crystal	symmetry	method	valence spin splitting coefficient α [eV Å]
triclinic C11H9Ge3O	P-1, #2	ML-r2SCAN with spin–orbit coupling	0.0000
triclinic Ba7Ge21As2S31	P-1, #2	ML-r2SCAN with spin–orbit coupling	0.0000
monoclinic Ba2Ag2Se3	C2/m, #12	ML-r2SCAN with spin–orbit coupling	0.0000
tetragonal HfSnO4	P4/nbm, #125	ML-r2SCAN with spin–orbit coupling	0.0000